Estimated by a model fitted to DFT

CoAl (110)/NiSi2 (110) junction by ML-estimated r²SCAN+rVV10 → work of interfacial separation 4.16 J/m2
Si3Ge (110) [diamond structure (100)]/RuS2 (100) junction by ML-estimated r²SCAN+rVV10 → work of interfacial separation 2.15 J/m2
Zr3Te (110)/LaGaO3 (001) junction by ML-estimated r²SCAN+rVV10 (remark: this method failed a lab check: work of separation) → work of interfacial separation 3.09 J/m2
Pm-3m VIr3(111) on I4/mcm TiSb2(101) by ML-estimated r²SCAN+rVV10 → work of interfacial separation 3.09 J/m2
Pnnm NiSb2(101) on I4/mmm Ba2ZrO4(001) by ML-estimated r²SCAN+rVV10 (remark: this method failed a lab check: work of separation) → work of interfacial separation 0.54 J/m2
La10Si8O3 (10-10)/YB12 (111) junction by ML-estimated r²SCAN+rVV10 → work of interfacial separation 3.1 J/m2
Nd (0001)/bcc W (110) junction by ML-estimated r²SCAN+rVV10 → work of interfacial separation 3.26 J/m2
Os(0001) on IrSi(011) (MnP structure) by ML-estimated r²SCAN+rVV10 (remark: this method has passed no lab check, and failed one on pairs that react) → work of separation (WoS) 4.08 J/m2
Nb5Ge3 (110)/cubic C (110) junction by ML-estimated r²SCAN+rVV10 (remark: this method failed a lab check: work of separation) → work of interfacial separation 5.23 J/m2
Li (110)/MoSe2 (0001) junction by ML-estimated r²SCAN+rVV10 (remark: this method failed a lab check: work of separation) → work of interfacial separation 1.07 J/m2
Pd (001) on top of KBr (001) (rock salt structure) by ML-estimated r²SCAN+rVV10 (remark: this method failed a lab check: a work of adhesion's change between two substrates) → work of separation (WoS) 0.64 J/m2
Ce (001) on top of HfO2 (110) (polar orthorhombic hafnia structure) by ML-estimated r²SCAN+rVV10 (remark: this method failed a lab check: a work of adhesion's change between two substrates) → work of separation (WoS) 1.97 J/m2
HoMg (100)/Zr5Si3 (10-10) junction by ML-estimated r²SCAN+rVV10 → work of interfacial separation 2.8 J/m2
Pnma Co2Si(001) on P-3m1 MgCl2(0001) by ML-estimated r²SCAN+rVV10 (remark: this method failed a lab check: work of separation) → work of interfacial separation 0.28 J/m2
Pbcn Mo2C(111) on P2/c ScNbO4(11-1) by ML-estimated r²SCAN+rVV10 (remark: this method failed a lab check: work of separation) → work of interfacial separation 2.2 J/m2
HoRh (111)/K (111) junction by ML-estimated r²SCAN+rVV10 → work of interfacial separation 1.07 J/m2